Compound & Symmetry & Method & Constringence \\
\hline
K3ClBr2 & P-3m1 & ML-r2SCAN+rVV10 shifted to the HSE06 gap & 42.9 \\
SrSn2O5 & Pbam & ML-r2SCAN shifted to the HSE06 gap & 34.0 \\
Ga3SiCN3 & Pmn2_1 & ML-r2SCAN+rVV10 shifted to the HSE06 gap & 29.0 \\
Ge2Te2Se & Fdd2 & ML-r2SCAN+rVV10 shifted to the HSE06 gap & 5.70 \\
K3V(SO4)3 & P-1 & ML-r2SCAN+U shifted to the HSE06 gap & 46.6 \\
Ge9H7FO4 & P-1 & ML-r2SCAN+rVV10 shifted to the HSE06 gap & 9.6 \\
Rb2Sc(IO3)5 & Aem2 & ML-r2SCAN shifted to the HSE06 gap with spin–orbit coupling & 24.3 \\
LiBaYBr6 & P-31c & ML-r2SCAN shifted to the HSE06 gap with spin–orbit coupling & 30.3 \\
Tl3BeBr5 & P4_1 & ML-r2SCAN+rVV10 shifted to the HSE06 gap & 17.3 \\
Sr4Ge2S9 & P321 & ML-r2SCAN shifted to the HSE06 gap & 15.7 \\
magnesium dimolybdate & P2_1 & ML-r2SCAN shifted to the HSE06 gap & 27.4 \\
La3BiS6 & P2_1/m & an ML model of an independent-particle absorption spectrum (r2SCAN+rVV10, shifted to G0W0's gap) & 9.0 \\